Estimated by a model fitted to DFT

- iron (100)/silver (111) interface: ML-r²SCAN+rVV10 work of separation W_sep 2.36 J m⁻²
- Fm-3m ZrC(100) on Fm-3m LiBr(100): ML-r²SCAN+rVV10 (remark: this method failed a lab check: work of separation) work of separation W_sep 0.41 J m⁻²